# Surrogate-model predictions for known or invented materials

Task: estimate the ML-r2SCAN result for a film of crystalline NbTaC₂ on ZrO₂, interfacial oxygen 7 nm⁻² (remark: a learned potential made the glass).
Answer: unrelaxed W_sep 2.86 J m-2